compound, space group, method, plasma frequency along the direction where it is lowest [eV]
VIrP, P-62m, ML-r2SCAN meta-GGA, 0.79
trigonal Zn2Nb3Zr3Mg4Sb, P3m1, ML-r2SCAN+rVV10, 1.72